Surrogate-model predictions

ML-estimated HSE06 gives yttrium replacing silicon adjacent to rhenium replacing silicon (YSi–ReSi) in α-quartz silica (#154) (remark: shallow levels aren't counted) a (−/2−) level relative to the valence band maximum of 7.1 eV.
ML-HSE06 gives a hafnium vacancy adjacent to nitrogen replacing oxygen (VHf–NO) in monoclinic hafnium oxide (#14) (remark: shallow levels aren't counted) a (2−/3−) level relative to the valence band maximum of 3.12 eV.
ML-predicted HSE06 predicts that F on O's site next to interstitial N in beta-Ga2O3 (C2/m) (remark: shallow levels aren't counted) has a (+/0) level relative to the valence band maximum of 1.91 eV.
ML-predicted HSE06 predicts that a carbon interstitial defect adjacent to carbon replacing oxygen (Cᵢ–C_{O}) in hexagonal lanthanum oxide (#164) (remark: shallow levels aren't counted) has a (2+/0) level relative to the valence band maximum of 3.09 eV.
ML-HSE06 gives a sodium interstitial defect adjacent to a hydrogen interstitial defect (Naᵢ–Hᵢ) in cubic boron nitride (remark: shallow levels aren't counted) a (2+/0) level relative to the valence band maximum of 3.02 eV.
ML-predicted HSE06 predicts that tantalum replacing silicon adjacent to palladium replacing carbon (TaSi–PdC) in 4H-silicon carbide (remark: shallow levels aren't counted) has a (+/0) level relative to the valence band maximum of 1.4 eV.
surrogate HSE06 gives a chromium interstitial defect adjacent to carbon replacing oxygen (Crᵢ–C_{O}) in bixbyite indium oxide (#206) (remark: shallow levels aren't counted) a (5+/4+) level relative to the valence band maximum of 1.24 eV.
ML-estimated HSE06 predicts that an iron interstitial defect adjacent to an oxygen vacancy (Feᵢ–V_{O}) in IGZO (#10) (modeled as an ordered alloy) (remark: shallow levels aren't counted) has a (5+/4+) level relative to the valence band maximum of 0.27 eV.
ML-HSE06 gives As on Hf's site next to As on Hf's site in HfZrO4 (Pc) (an ordered alloy) (remark: shallow levels aren't counted) a (4−/6−) level relative to the valence band maximum of 5.16 eV.
estimated HSE06 gives a cobalt interstitial defect adjacent to strontium replacing molybdenum (Coᵢ–Sr_{Mo}) in 2H-molybdenum disulfide (remark: shallow levels aren't counted) a (0/−) level relative to the valence band maximum of 0.32 eV.
ML-HSE06 predicts that a carbon interstitial defect adjacent to the aluminum self-interstitial (Cᵢ–Alᵢ) in theta-alumina (#12) (remark: shallow levels aren't counted) has a (5+/4+) level relative to the valence band maximum of 0.42 eV.
ML-estimated HSE06 gives a copper interstitial defect adjacent to zirconium replacing silicon (Cuᵢ–Zr_{Si}) in sinoite (disilicon dinitride oxide) (remark: shallow levels aren't counted) a (2+/+) level relative to the valence band maximum of 0.67 eV.